Estimates for ideal, clean interfaces

{"formula": "film of cubic CdTe(110) on zinc-blende BN(110)", "xc": "estimated r2SCAN+rVV10", "work of separation [J/m²]": 0.3}
{"formula": "film of hexagonal Tm(10-10) on polar orthorhombic ZrO2(100)", "xc": "estimated r2SCAN+rVV10", "remark": "this method failed a lab check: work of separation", "work of separation [J/m²]": 2.3}
{"formula": "Pm-3m TiRe(110) on Fm-3m TaN(100)", "xc": "estimated r2SCAN+rVV10", "work of separation [J/m²]": 4.1}
{"formula": "film of cubic ScPt3(111) on hexagonal Na3As(0001)", "xc": "estimated r2SCAN+rVV10", "remark": "this method failed a lab check: work of separation", "work of separation [J/m²]": 1.2}